formula	method	remark	electron barrier [eV]
I4/mmm In(101) on R-3m NaErS2(10-14)	ML-r²SCAN+rVV10 with HSE06 band edges	this method failed a lab check; 4f levels left out	0.8
orthorhombic Si₂N₂O(010) contacted by face-centered cubic Ag(110)	ML-r²SCAN+rVV10 with HSE06 band edges	this method failed a lab check	4.3
Im-3m Cs(110) on Fm-3m CdF2(110)	ML-r²SCAN+rVV10 with HSE06 band edges	this method failed a lab check	0.0
monoclinic Ag₂SiS₃(001) contacted by cubic Nb₃Sn(100)	ML-r²SCAN+rVV10 with HSE06 band edges	this method failed a lab check	1.1
rhombohedral InSe(0001) contacted by orthorhombic NiSi(001)	ML-r²SCAN+rVV10 with HSE06 band edges	this method failed a lab check	-0.2
cubic BeS(110) contacted by rutile RuO₂(100)	ML-r²SCAN+rVV10 with HSE06 band edges	this method failed a lab check	2.8
tetragonal LaCuOSe(101) contacted by hexagonal AuSn(0001)	ML-r²SCAN+rVV10 with HSE06 band edges	this method failed a lab check	1.7
rhombohedral Al₂O₃(0001) contacted by hexagonal TaSi₂(101̄0)	ML-r²SCAN+rVV10 with HSE06 band edges	this method failed a lab check	3.9
Pnma Cr3C2(001) on C2/c Li3TaO4(010)	ML-r²SCAN+rVV10 with HSE06 band edges	this method failed a lab check	1.5
rhombohedral BaSiF₆(112̄0) contacted by tetragonal Ba₂Nb₅O₉(001)	ML-r²SCAN+rVV10 with HSE06 band edges	this method failed a lab check	2.8
CsCl-type TlCl(100) contacted by trigonal TiTe₂(0001)	ML-r²SCAN+rVV10 with HSE06 band edges	this method failed a lab check	1.9
Pnma Fe3C(010) on Pnma BaCO3(100)	ML-r²SCAN+rVV10 with HSE06 band edges	this method failed a lab check	2.5
rhombohedral LaAlO₃(0001) contacted by α-Ta(100)	ML-r²SCAN+rVV10 with HSE06 band edges	this method failed a lab check	0.9
P63/mmc Os(10-10) on Pa-3 MgTe2(100)	ML-r²SCAN+rVV10 with HSE06 band edges	this method failed a lab check	1.2
orthorhombic Sr₂Ge(100) contacted by tetragonal Hf₃Ge₂(110)	ML-r²SCAN+rVV10 with HSE06 band edges	this method failed a lab check	0.2
cubic SrTiO₃(100) contacted by hcp Tl(101̄0)	ML-r²SCAN+rVV10 with HSE06 band edges	this method failed a lab check	0.3
cubic BeS(110) contacted by hcp Tl(0001)	ML-r²SCAN+rVV10 with HSE06 band edges	this method failed a lab check	1.1
Fm-3m TaN(100) on I-42d MgGeP2(110)	ML-r²SCAN+rVV10 with HSE06 band edges	this method failed a lab check	1.1
rhombohedral CaSnF₆(011̄2) contacted by orthorhombic ScGe(010)	ML-r²SCAN+rVV10 with HSE06 band edges	this method failed a lab check	0.6
trigonal MgO₂H₂(0001) contacted by oP₁₀-CrB₄(001), lattice match 2	ML-r²SCAN+rVV10 with HSE06 band edges	this method failed a lab check	4.1
Ba₂Ge(001) [Pnma] contacted by cubic TiN(100), lattice match 4	ML-r²SCAN+rVV10 with HSE06 band edges	this method failed a lab check	0.3
Ba₂HfO₄(001) [I4/mmm] contacted by hexagonal TaB₂(101̄2)	ML-r²SCAN+rVV10 with HSE06 band edges	this method failed a lab check	0.7
P41212 Ti5Si4(001) on R-3m RbLuS2(0001)	ML-r²SCAN+rVV10 with HSE06 band edges	this method failed a lab check	2.8
orthorhombic Sb₂Se₃(100) contacted by α-MoB(001)	ML-r²SCAN+rVV10 with HSE06 band edges	this method failed a lab check	0.5